At the ML-HSE06+D3 level, IrSbS3 (space group Pnma) shows a low-frequency dielectric constant of 28.4.
At the ML-r2SCAN and r2SCAN+rVV10 level, orthorhombic Bi₂Te₂S (space group I222) shows a low-frequency dielectric constant of 83.
At the ML-r²SCAN level, monoclinic Cd₂Mg₂TeSe₃ (space group C2) shows a low-frequency dielectric constant of 8.3.
At the ML-r²SCAN level, Ba5Al6O14 (space group Cmc21) shows a low-frequency dielectric constant of 10.2.